ML estimates for known or invented materials (not first-principles results).

a-Si–K–Na–P–O (20.1 at.% Si, 17.5 at.% K, 3.9 at.% Na, 2.2 at.% P and 56.3 at.% O) by ML-r²SCAN with HSE06's shift (remark: a learned potential made the glass; this method failed a lab check) → estimated Tauc gap 5.61 eV
amorphous In56Ge18Zn13Sn13 oxide by ML-r²SCAN with HSE06's shift (remark: a learned potential made the glass; this method failed a lab check) → estimated Tauc gap 2.30 eV
a-B–Hf–O–N (22.6 at.% B, 18.5 at.% Hf, 35.4 at.% O and 23.6 at.% N) by ML-r²SCAN with HSE06's shift (remark: a learned potential made the glass; this method failed a lab check) → estimated Tauc gap 4.01 eV
a-AgGeTe (atomic ratio Ag:Ge:Te = 26:20:54) by ML-r²SCAN with HSE06's shift (remark: a learned potential made the glass; this method failed a lab check) → estimated Tauc gap 0.37 eV
amorphous Si69Ca22Ta9 oxynitride with 25% N by ML-r²SCAN with HSE06's shift (remark: a learned potential made the glass; this method failed a lab check) → estimated Tauc gap 4.59 eV
a-Hf–Al–O–N (29.4 at.% Hf, 6.4 at.% Al, 55.9 at.% O and 8.3 at.% N) by ML-r²SCAN with HSE06's shift (remark: a learned potential made the glass; this method failed a lab check) → estimated Tauc gap 4.31 eV
a-Si–Zr–O–N (36.2 at.% Si, 2.3 at.% Zr, 30.8 at.% O and 30.8 at.% N) by ML-r²SCAN with HSE06's shift (remark: a learned potential made the glass; this method failed a lab check) → estimated Tauc gap 3.99 eV
a-Ti–Al–O (28.8 at.% Ti, 5.5 at.% Al and 65.8 at.% O) by ML-r²SCAN with HSE06's shift (remark: a learned potential made the glass; this method failed a lab check) → estimated Tauc gap 4.03 eV
a-Ti–La–Ta–O (24.1 at.% Ti, 8.2 at.% La, 2.1 at.% Ta and 65.6 at.% O) by ML-r²SCAN with HSE06's shift (remark: a learned potential made the glass; this method failed a lab check) → estimated Tauc gap 4.23 eV
a-Zn–Al–W–Sn–O (23.7 at.% Zn, 6 at.% Al, 6 at.% W, 4.4 at.% Sn and 59.8 at.% O) by ML-r²SCAN with HSE06's shift (remark: a learned potential made the glass; this method failed a lab check) → estimated Tauc gap 3.59 eV
GaInAs metallic glass (atomic ratio Ga:In:As = 77:10:13) by ML-r²SCAN with HSE06's shift (remark: a learned potential made the glass; this method failed a lab check) → estimated Tauc gap 0.87 eV
a-TiGeAs (atomic ratio Ti:Ge:As = 56:20:24) by ML-r²SCAN with HSE06's shift (remark: a learned potential made the glass; this method failed a lab check) → estimated Tauc gap 2.71 eV
amorphous Si43Sr37Al20 oxide by ML-r²SCAN with HSE06's shift (remark: a learned potential made the glass; this method failed a lab check) → estimated Tauc gap 6.01 eV
a-Si–Mg–O–N (24.2 at.% Si, 20.6 at.% Mg, 27.6 at.% O and 27.6 at.% N) by ML-r²SCAN with HSE06's shift (remark: a learned potential made the glass; this method failed a lab check) → estimated Tauc gap 4.70 eV
amorphous Nb94Si6 oxynitride with 50% N by ML-r²SCAN with HSE06's shift (remark: a learned potential made the glass; this method failed a lab check) → estimated Tauc gap 2.91 eV
a-Zr–Hf–Si–Al–O (11.1 at.% Zr, 10.8 at.% Hf, 9.1 at.% Si, 2.7 at.% Al and 66.2 at.% O) by ML-r²SCAN with HSE06's shift (remark: a learned potential made the glass; this method failed a lab check) → estimated Tauc gap 5.48 eV
a-BiSbSeS (atomic ratio Bi:Sb:Se:S = 35:17:38:10) by ML-r²SCAN with HSE06's shift (remark: a learned potential made the glass; this method failed a lab check) → estimated Tauc gap 1.07 eV
a-Si–Al–La–O (24.3 at.% Si, 6 at.% Al, 4.9 at.% La and 64.9 at.% O) by ML-r²SCAN with HSE06's shift (remark: a learned potential made the glass; this method failed a lab check) → estimated Tauc gap 6.65 eV
a-Hf–Te–Al–Ti–O (17.3 at.% Hf, 8 at.% Te, 7.6 at.% Al, 1.7 at.% Ti and 65.4 at.% O) by ML-r²SCAN with HSE06's shift (remark: a learned potential made the glass; this method failed a lab check) → estimated Tauc gap 4.12 eV
a-GeAsSe (atomic ratio Ge:As:Se = 47:32:21) by ML-r²SCAN with HSE06's shift (remark: a learned potential made the glass; this method failed a lab check) → estimated Tauc gap 0.53 eV
a-Ti–Al–O (21.1 at.% Ti, 14.7 at.% Al and 64.2 at.% O) by ML-r²SCAN with HSE06's shift (remark: a learned potential made the glass; this method failed a lab check) → estimated Tauc gap 4.14 eV
amorphous Ti95Hf5 oxynitride with 54% N by ML-r²SCAN with HSE06's shift (remark: a learned potential made the glass; this method failed a lab check) → estimated Tauc gap 2.85 eV
a-GeTeSe (atomic ratio Ge:Te:Se = 51:34:15) by ML-r²SCAN with HSE06's shift (remark: a learned potential made the glass; this method failed a lab check) → estimated Tauc gap 0.43 eV
amorphous Si59Ca28Fe13 oxide by ML-r²SCAN with HSE06's shift (remark: a learned potential made the glass; this method failed a lab check) → estimated Tauc gap 4.92 eV
amorphous Zr42Mo25N17Al16 oxide by ML-r²SCAN with HSE06's shift (remark: a learned potential made the glass; this method failed a lab check) → estimated Tauc gap 4.00 eV
a-GeSbTeSe (atomic ratio Ge:Sb:Te:Se = 14:44:25:17) by ML-r²SCAN with HSE06's shift (remark: a learned potential made the glass; this method failed a lab check) → estimated Tauc gap 0.46 eV
amorphous Se78Ga13Ta9 oxide by ML-r²SCAN with HSE06's shift (remark: a learned potential made the glass; this method failed a lab check) → estimated Tauc gap 4.40 eV
amorphous Ge19Hf35Se46 by ML-r²SCAN with HSE06's shift (remark: a learned potential made the glass; this method failed a lab check) → estimated Tauc gap 2.06 eV
a-Ge–Mg–Al–O (24.7 at.% Ge, 8.8 at.% Mg, 3.3 at.% Al and 63.2 at.% O) by ML-r²SCAN with HSE06's shift (remark: a learned potential made the glass; this method failed a lab check) → estimated Tauc gap 4.24 eV
a-Y–Si–La–O (24.6 at.% Y, 10.6 at.% Si, 2.7 at.% La and 62.1 at.% O) by ML-r²SCAN with HSE06's shift (remark: a learned potential made the glass; this method failed a lab check) → estimated Tauc gap 5.81 eV
a-Hf–Al–O–N (22.3 at.% Hf, 16.1 at.% Al, 47.4 at.% O and 14.2 at.% N) by ML-r²SCAN with HSE06's shift (remark: a learned potential made the glass; this method failed a lab check) → estimated Tauc gap 4.12 eV
amorphous Mg10Te87Sn3 by ML-r²SCAN with HSE06's shift (remark: a learned potential made the glass; this method failed a lab check) → estimated Tauc gap 0.54 eV